Surrogate-model predictions

| Compound | Theory | Remark | Ideal work of separation [J m⁻²] |
|---|---|---|---|
| SiC(110) [F-43m] covered by trigonal Sb2Te(0001) | surrogate r2SCAN+rVV10 | this method failed a lab check: work of separation | 1.31 |
| rhombohedral BaSiF6(11-20) covered by hexagonal CaAgAs(10-10) | surrogate r2SCAN+rVV10 | - | 0.58 |